Estimated by a model fitted to DFT

## cubic Sc₃InN(110)/tetragonal MgF₂(110)
ML-r2SCAN+rVV10 results
remark: this method failed a lab check: work of separation
interface separation energy: 1.11 J/m²

## cubic BaO(100)/tetragonal Zn₃P₂(001)
ML-r2SCAN+rVV10 results
interface separation energy: 1.11 J/m²

## rhombohedral Ti₅Al₂C₃(0001)/cubic BN(111)B
ML-r2SCAN+rVV10 results
remark: this method failed a lab check: work of separation
interface separation energy: 4.06 J/m²

## trigonal Sc₂C(011̄1)/trigonal SiTe₂(0001)
ML-r2SCAN+rVV10 results
interface separation energy: 1.8 J/m²